Machine-learning estimates, not calculations

1. Fm-3m Rh(111)/P-31m SrSb2O6(11-20) interface: surrogate r2SCAN+rVV10 (remark: this method failed a lab check: work of separation) work of interfacial separation 2.08 J m-2
2. Fm-3m Fe3Al(100)/Fdd2 Sr3As4(110) interface: surrogate r2SCAN+rVV10 (remark: this method failed a lab check: work of separation) work of interfacial separation 2.26 J m-2
3. CuAu(101) on Zr-ended CaZrO3(010) (orthorhombic perovskite structure): surrogate r2SCAN+rVV10 (remark: this method failed a lab check: a work of adhesion's change between two substrates) work of separation (WoS) 1.18 J m-2
4. Sr(111) coating on rutile-type RuO2(110): surrogate r2SCAN+rVV10 (remark: this method has passed no lab check, and failed one on pairs that react) work of separation (WoS) 3.36 J m-2
5. Pm-3m HoTl(111)/R-3c AlF3(0001) interface: surrogate r2SCAN+rVV10 (remark: this method failed a lab check: work of separation) work of interfacial separation 1.6 J m-2
6. Im-3m W(100) on P42/mnm RuO2(100): surrogate r2SCAN+rVV10 work of interfacial separation 4.72 J m-2
7. Fm-3m NiSi2(111)/P6_3/mcm Ti5Si3(0001) interface: surrogate r2SCAN+rVV10 work of interfacial separation 3.19 J m-2
8. Bi(0001) coating on fluorite-type CaF2(110): surrogate r2SCAN+rVV10 (remark: this method failed a lab check: a work of adhesion's change between two substrates) work of separation (WoS) 0.24 J m-2